Surrogate-model predictions

At the surrogate HSE06 level, a single Br atom replacing N in the first coordination shell of H at an interstitial site in hexagonal BN shows a binding energy (attraction positive) for Br_N(+2) + H_i(+1) → Br_N–H_i(+3) of -1.49 eV. According to ML-estimated HSE06, a complex of Li in place of one Zn atom and a Cu_i interstitial in B4 ZnO has a binding energy when E_F lies at mid-gap of 1.46 eV. At the ML-predicted HSE level, a defect pair of sulfur substituting for arsenic and interstitial vanadium in zinc-blende gallium arsenide shows a binding energy of the complex (positive = bound) for (S_As-vanadium_i) (q = 0) formed from S_As (q = +1) + vanadium_i (q = 0) + e⁻ of 0.45 eV. At the estimated HSE06 level, interstitial nitrogen beside boron at an indium site in zinc-blende InP shows a pair binding energy (B_In(0) + N_i(0) → B_In–N_i(0)) of 0.73 eV. At the ML-HSE06 level, the Li_Al-Zr_Al complex in α-Al2O3 shows a binding energy of the complex formed via Li_Al(+1) + Zr_Al(+1) → Li_Al–Zr_Al(+2) of 0.08 eV. According to ML-predicted r2SCAN, the -2 state of the interstitial C atom in GaP (zinc-blende) has a migration barrier of 1.14 eV. According to ML-estimated HSE, a defect pair of a vanadium interstitial defect and a Ni interstitial defect in HfO2 (Pca21, no. 29) (remark: shallow levels aren't counted) has an ε(3+/2+) − Ev of 2.88 eV. According to surrogate HSE06, a nearest-neighbor pair of a tin atom occupying a silicon site and germanium in place of one silicon atom in β-Si3N4 has a binding energy (positive if they attract) (Ge_Si(0) + Sn_Si(-2) → Ge_Si–Sn_Si(-2)) of 0.07 eV. According to ML-estimated HSE06, a complex of Hf in place of one Al atom and interstitial Li in rhombohedral LaAlO3 has a charge-neutral pair binding energy of -0.05 eV. According to ML-predicted HSE06, a nearest-neighbor pair of a beryllium interstitial and a V_O vacancy in β-Ga2O3 has a pair binding energy for a Fermi level at the host's own trapped hole's level of -1.09 eV. At the estimated HSE06 level, Cd occupying one Si site next to substitutional S on the O site in α-quartz SiO2 (remark: shallow levels aren't counted) shows a location of ε(0/-1) above the valence band edge of 3.38 eV. At the surrogate HSE06 level, a complex of a F_i interstitial and a Ni atom at an interstitial site in hexagonal GeO2 (remark: shallow levels aren't counted) shows a transition level above valence band (+1/0) of 3.11 eV. At the ML-predicted r2SCAN level, interstitial Mo diffusion in BAs (F-43m) (zinc-blende, charge 0) shows a migration barrier of 2.68 eV. At the ML-predicted HSE06 level, one Y atom in place of a host Al atom and one Sn atom in place of a host Al atom side by side in wurtzite AlN shows a binding energy (positive if they attract) (Sn_Al(-1) + Y_Al(0) → Sn_Al–Y_Al(-1)) of 0.29 eV. At the surrogate HSE06 level, Ba on Zr's site next to interstitial Cu in HfZrO4 (Pc) (an ordered alloy) shows a pair binding energy for a Fermi level at mid-gap of 0.6 eV. At the ML-predicted HSE06 level, the +1 state of interstitially diffusing Ga in garnet Y3Al5O12 shows a diffusion barrier of 0.65 eV. According to estimated HSE06, the Cl-on-C substitution paired with the V_C defect at nearest-neighbour distance in diamond (remark: shallow levels aren't counted) has a transition level below conduction band (-1/-2) of 0.06 eV. According to ML-predicted HSE06, interstitial Fe next to interstitial H in wurtzite GaN has an energy lowering upon pairing, Fe_i(+2) + H_i(+1) → Fe_i–H_i(+3) of -0.59 eV. At the ML-predicted HSE06 level, the oxygen vacancy beside a rhenium atom occupying a scandium site in cubic Sc2O3 shows a binding energy for Re_Sc(-2) + v_O(-1) → Re_Sc–v_O(-3) of 1.46 eV. At the ML-estimated r2SCAN level, Co in interstitial configuration [+3] in MgO (Fm-3m) (rock-salt) shows a diffusion barrier of 0.84 eV. At the ML-estimated HSE06 level, the Hf_La-Fe_i pair in hexagonal La2O3 (P-3m1) shows an energy released by the reaction Hf_La(+1) + Fe_i(+1) → Hf_La–Fe_i(+2) of 0.3 eV. According to estimated HSE06, substitutional Hf on the Ga site and the Cl interstitial on neighbouring sites in In0.5Ga0.5As, with In and Ga in alternate (001) planes (the real alloy is mostly random) has a charge-neutral pair binding energy of 0.92 eV. According to estimated HSE06, a nearest-neighbor pair of Y in place of one In atom and Al at a Ga site in crystalline InGaZnO4, with Ga and Zn ordered in rows has a binding energy when E_F lies at the conduction band's bottom of 0.03 eV. At the ML-predicted HSE06 level, Cl on O's site next to interstitial Co in baddeleyite (ZrO2) shows a binding energy (positive if they attract) (Cl_O(+1) + Co_i(0) → Cl_O–Co_i(+1)) of 0.21 eV. At the estimated HSE06 level, Si on Mo's site next to interstitial Cr in 2H-MoS2 (remark: shallow levels aren't counted) shows a transition level for +1/0 relative to the VBM of 0.08 eV. At the ML-HSE06 level, the Ge_Si-Mn_i complex in diamond cubic Si (Fd-3m) shows a binding energy (positive if they attract) (Fermi level at mid-gap) of 0.05 eV. According to ML-HSE06, the Mo_Hf-Si_O complex in hafnon, HfSiO4 (remark: shallow levels aren't counted) has a transition level above valence band (+2/+1) of 2.99 eV. According to surrogate HSE06, As substituting for Si as a nearest neighbour of a single N interstitial in zinc-blende SiGe (F-43m) (an ordered alloy) has an energy lowering upon pairing, As_Si(+1) + N_i(-1) → As_Si–N_i(0) of 0.54 eV. According to ML-HSE06, Sc on Si's site next to W on C's site in 4H-SiC (remark: shallow levels aren't counted) has an energy of the 0/-1 transition above the valence band top of 2.97 eV. According to ML-estimated r2SCAN, Be(Pt) diffusing via V(Pt) in Pt (fcc) has an activation energy for migration of 0.69 eV. According to ML-predicted HSE06, a vacant W site directly beside an extra K atom between lattice sites in bulk 2H-WSe2 has a binding energy (positive if they attract) (between neutral defects) of 1.81 eV. At the ML-predicted HSE06 level, the Zn-on-Y substitution directly beside the N_O substitutional defect in cubic Y2O3 (remark: shallow levels aren't counted) shows a ε(+1/-1) above the valence band maximum of 2.45 eV.